Estimated by a model fitted to DFT

4H-SiC, Ag_Si-Cl_i pair
functional: surrogate HSE06
binding energy (positive if they attract) (Ag_Si(-1) + Cl_i(+1) → Ag_Si–Cl_i(0)): 1.41 eV